Surrogate-model predictions

1. 4H-SiC, (Feᵢ + S_C) complex: surrogate HSE06 complex binding energy for S_C⁺ + Feᵢ⁰ ⇌ (S_C–Feᵢ)⁺ (positive means attraction) 0.36 eV
2. monoclinic HfO₂, (Mn_Hf + Ca_Hf) complex: estimated HSE06 complex binding energy for Ca_Hf²⁻ + Mn_Hf⁰ ⇌ (Ca_Hf–Mn_Hf)²⁻ (positive means attraction) 0.31 eV
3. α-Al2O3 [R-3c], Ga on Al's site next to La on Al's site: ML-estimated HSE06 complex binding energy for Ga_Al²⁻ + La_Al⁰ ⇌ (Ga_Al–La_Al)²⁻ (positive means attraction) 0.45 eV
4. diamond cubic Si [Fd-3m], Ga on Si's site next to interstitial K: ML-HSE06 complex binding energy for Ga_Si⁻ + Kᵢ⁺ ⇌ (Ga_Si–Kᵢ)⁰ (positive means attraction) 0.6 eV
5. molybdenite (MoS₂) [P6₃/mmc], (W_Mo + Fe_Mo) complex: surrogate HSE06 complex binding energy for E_F at the VBM (positive means attraction) -0.16 eV
6. wurtzite AlN, (Zn_Al + Sn_Al) complex: ML-HSE06 complex binding energy for Sn_Al⁺ + Zn_Al⁰ ⇌ (Sn_Al–Zn_Al)⁺ (positive means attraction) 0.1 eV
7. anatase TiO₂ [I4₁/amd], (In_Ti + C_Ti) complex: ML-estimated HSE06 complex binding energy for C_Ti⁰ + In_Ti⁰ ⇌ (C_Ti–In_Ti)⁰ (positive means attraction) 0.61 eV
8. C [Fd-3m], (v_C + B_C) complex: ML-estimated HSE06 complex binding energy for B_C⁻ + v_C²⁻ ⇌ (B_C–v_C)³⁻ (positive means attraction) 1.3 eV